Formula; Symmetry; Functional; Optical absorption edge at 1 μm⁻¹ (direct transitions only) [eV]
Os4Ru2Cl3F15; Imm2; ML-r²SCAN+U shifted to the HSE06 gap; 1.5
Mg2CeRbH8; R-3m, rhombohedral; ML-r²SCAN shifted to the HSE06 gap; 3.4
BeCu2SiTe4; I-42m, tetragonal; ML-r²SCAN shifted to the HSE06 gap; 1.2
Y2OBr3; C2/m; ML-r²SCAN+rVV10 shifted to the HSE06 gap; 1.6
C8H9As3O2Te; Cc; ML-r²SCAN+rVV10 shifted to the HSE06 gap; 3.0
Mg4TeSe3; R3m, rhombohedral; ML-r²SCAN+rVV10 shifted to the HSE06 gap; 3.2
IrCrYO6; P-31c, trigonal; ML-r²SCAN shifted to the HSE06 gap; 1.4
Sr2Sb2O7; Cmc21, orthorhombic; ML-r²SCAN shifted to the HSE06 gap; 4.0
C12H12I2N2Pt; C2/c, monoclinic; ML-r²SCAN+rVV10 shifted to the HSE06 gap; 3.1
CaCrC2O6; R-3, rhombohedral; ML-r²SCAN shifted to the HSE06 gap; 4.1
Al2Li8S7; P-1, triclinic; ML-r²SCAN shifted to the HSE06 gap; 5.0
K2SiS6O21; P-3, trigonal; ML-r²SCAN shifted to the HSE06 gap; 8.6
α-MnTe2O5; -; ML-r²SCAN+U shifted to the HSE06 gap; 3.6
CdRb6Br8; Amm2, orthorhombic; ML-r²SCAN+rVV10 shifted to the HSE06 gap; 4.7
Y3Co3Bi2Br8O8; Pmm2; ML-r²SCAN shifted to the HSE06 gap + SOC; 2.1
NaSH·H2O; C2/m; ML-r²SCAN+rVV10 shifted to the HSE06 gap; 5.0
C2H2BIF3N; P-1; ML-r²SCAN+rVV10 shifted to the HSE06 gap; 4.0
Li3Hf4F19; P-1; ML-r²SCAN shifted to the HSE06 gap; 9.2
dehydrated K-natrolite (Al2K2Si3O10); -; ML-r²SCAN shifted to the HSE06 gap; 7.5
Li2ReBr2Cl4; Cm; ML-r²SCAN+rVV10 shifted to the HSE06 gap; 3.0
Cs3NbGaAgSe5; Cc; ML-r²SCAN shifted to the HSE06 gap; 2.7
NiSr4O5; Pmmn, orthorhombic; ML-r²SCAN+U shifted to the HSE06 gap; 3.7
Al5Yb3O12 garnet; -; ML-r²SCAN shifted to the HSE06 gap; 5.2
Ti2CdO5; C2, monoclinic; ML-r²SCAN shifted to the HSE06 gap; 4.3